Ba₃TaH₄N₅ in C2/c by ML-HSE06 hybrid DFT => predicted band-gap energy 3.76 eV
Pb2CuUS5 in Cmc21, (131) surface by ML-r2SCAN meta-GGA => surface energy γ 0.37 J/m^2
LaInO₃(100)/Al(111) interface by ML-r2SCAN+rVV10 (remark: this method failed a lab check) => separation work 1.77 J/m^2
HgGa₄As₄Te in R3m, V(Ga) by ML-r2SCAN+rVV10 with HSE06 band edges (remark: further charges may be stable) => transition level ε(0/−) measured from the VBM 0.06 eV
cobalt phosphoselenide in P2₁3, Se diffusion via vacancies, ion charge: -2, path: the easiest by ML-r2SCAN+rVV10 on a learned potential's paths => barrier height for migration 2.94 eV
non-crystalline Ti₀.₈₈Si₀.₁₂O₀.₈N₀.₈ by ML-r2SCAN meta-GGA (remark: a learned potential made the glass) => total dielectric constant (electronic + ionic) 31.6
Hf₇Zr₇Ag₂S₂₈ in P-31m by ML-DFT (PBEsol) => resistivity ρ at 300 K 101 μΩ-cm
CuPd(110) on Ti-ended Ti3AlC2(0001) (312 MAX structure) by ML-r2SCAN+rVV10 (remark: this method failed a lab check) => separation work 4.85 J/m^2
(103)-oriented BeMgGe₂As₄ surface in I-42m by ML-r2SCAN+rVV10 => work function φ 4.84 eV
La2TbTiO6 in Pmmm by ML-r2SCAN+U => formation energy from the elements -3.67 eV atom⁻¹
Mg₃₀ZnCrO₃₂ in P4/mmm by ML-r2SCAN+U => hole effective mass mh* 25.6 m_0
Hf₅In in Cm by ML-r2SCAN meta-GGA => shear modulus μ 53 GPa
γ-Sr₂GeSe₄(010)/orthorhombic ZrS₂(110) heterostructure by ML-r2SCAN+rVV10 with HSE06 band edges => ΔEv (Sr₂GeSe₄ relative to ZrS₂) 0.56 eV
CdInSbTe in R3m, F(Te) by ML-HSE06 hybrid DFT (remark: further charges may be stable) => transition level ε(+/0) measured from the VBM 0.83 eV
Pm-3m KHgF3(110) on Fm-3m CaF2(110) by ML-r2SCAN+rVV10 with HSE06 band edges => ΔEv (KHgF₃ relative to CaF₂) 2.72 eV
non-crystalline Nb₂₀Al₁₂Si₁₇Te₅₁ by ML-r2SCAN with HSE06's shift (remark: a learned potential made the glass; this method failed a lab check) => predicted optical band gap Eg from the Tauc plot 1.30 eV